{"formula": "hexagonal AuMg15", "sg": "#187", "xc": "ML-DFT (r2SCAN)", "stiffness matrix element C11 [GPa]": 79}
{"formula": "orthorhombic Zn4RhNiLa2", "sg": "#38", "xc": "ML-DFT (r2SCAN)", "stiffness matrix element C11 [GPa]": 106}